1. O-terminated diamond(001)–CaMg<sub>2</sub> interface: ML-r2SCAN with HSE06 band edges (remark: this method failed a lab check) E<sub>c</sub> − E<sub>F</sub> at the interface 4.24 eV
2. N-terminated diamond(110)–Ti<sub>2</sub>Ga<sub>3</sub> interface: ML-r2SCAN with HSE06 band edges (remark: this method failed a lab check) E<sub>c</sub> − E<sub>F</sub> at the interface 2.61 eV
3. Ge(111)–Ta<sub>2</sub>B interface: ML-r2SCAN with HSE06 band edges (remark: this method failed a lab check) E<sub>c</sub> − E<sub>F</sub> at the interface 0.56 eV
4. Si(111)–MoPt<sub>2</sub>Si<sub>3</sub> interface: ML-r2SCAN with HSE06 band edges (remark: this method failed a lab check) E<sub>c</sub> − E<sub>F</sub> at the interface 0.70 eV
5. 6H-SiC(000-1)–HfGe interface: ML-r2SCAN with HSE06 band edges (remark: this method failed a lab check) E<sub>c</sub> − E<sub>F</sub> at the interface 0.90 eV
6. IrSi on BAs(110): ML-r2SCAN with HSE06 band edges (remark: this method failed a lab check) E<sub>c</sub> − E<sub>F</sub> at the interface 1.57 eV
7. ZnSe(110)–Gd<sub>3</sub>Si<sub>5</sub> interface: ML-r2SCAN with HSE06 band edges (remark: this method failed a lab check; 4f levels left out) E<sub>c</sub> − E<sub>F</sub> at the interface 0.68 eV
8. AlN(10-10)–ZrNi<sub>2</sub>Si<sub>2</sub> interface: ML-r2SCAN with HSE06 band edges (remark: this method failed a lab check) E<sub>c</sub> − E<sub>F</sub> at the interface 2.39 eV
9. AlN(10-10)–Ni<sub>3</sub>B interface: ML-r2SCAN with HSE06 band edges (remark: this method failed a lab check) E<sub>c</sub> − E<sub>F</sub> at the interface 2.80 eV
10. c-BN(110)–ScNiGa<sub>2</sub> interface: ML-r2SCAN with HSE06 band edges (remark: this method failed a lab check) E<sub>c</sub> − E<sub>F</sub> at the interface 2.83 eV
11. β-Ga<sub>2</sub>O<sub>3</sub>(100)–LaS interface: ML-r2SCAN with HSE06 band edges (remark: this method failed a lab check) E<sub>c</sub> − E<sub>F</sub> at the interface 0.10 eV
12. AlGaN<sub>2</sub>(000-1)–W interface: ML-r2SCAN with HSE06 band edges (remark: this method failed a lab check) E<sub>c</sub> − E<sub>F</sub> at the interface 1.82 eV
13. ZnO(10-10)–CaGe interface: ML-r2SCAN with HSE06 band edges (remark: this method failed a lab check) E<sub>c</sub> − E<sub>F</sub> at the interface -0.33 eV
14. O-terminated diamond(111)–ScNi<sub>2</sub> interface: ML-r2SCAN with HSE06 band edges (remark: this method failed a lab check) E<sub>c</sub> − E<sub>F</sub> at the interface 4.14 eV
15. V on Ge(001): ML-r2SCAN with HSE06 band edges (remark: this method failed a lab check) E<sub>c</sub> − E<sub>F</sub> at the interface 0.59 eV
16. c-BN(001)–MoIr<sub>3</sub> interface: ML-r2SCAN with HSE06 band edges (remark: this method failed a lab check) E<sub>c</sub> − E<sub>F</sub> at the interface 3.56 eV
17. GaN(000-1)–BaSi interface: ML-r2SCAN with HSE06 band edges (remark: this method failed a lab check) E<sub>c</sub> − E<sub>F</sub> at the interface 1.29 eV
18. AlP(110)–VAu<sub>2</sub> interface: ML-r2SCAN with HSE06 band edges (remark: this method failed a lab check) E<sub>c</sub> − E<sub>F</sub> at the interface 0.91 eV
19. Ta2AlC on ZnO(000-1): ML-r2SCAN with HSE06 band edges (remark: this method failed a lab check) E<sub>c</sub> − E<sub>F</sub> at the interface 0.06 eV
20. SiGe(110)–Ni<sub>3</sub>Si interface: ML-r2SCAN with HSE06 band edges (remark: this method failed a lab check) E<sub>c</sub> − E<sub>F</sub> at the interface 0.66 eV
21. AlGaSb<sub>2</sub>(110)–HfGa<sub>3</sub> interface: ML-r2SCAN with HSE06 band edges (remark: this method failed a lab check) E<sub>c</sub> − E<sub>F</sub> at the interface 0.45 eV
22. La2Sn5 on diamond(111): ML-r2SCAN with HSE06 band edges (remark: this method failed a lab check) E<sub>c</sub> − E<sub>F</sub> at the interface 4.07 eV
23. VRh on H-terminated diamond(111): ML-r2SCAN with HSE06 band edges (remark: this method failed a lab check) E<sub>c</sub> − E<sub>F</sub> at the interface 4.32 eV
24. 3C-SiC(001)–Mo<sub>3</sub>Si interface: ML-r2SCAN with HSE06 band edges (remark: this method failed a lab check) E<sub>c</sub> − E<sub>F</sub> at the interface 0.51 eV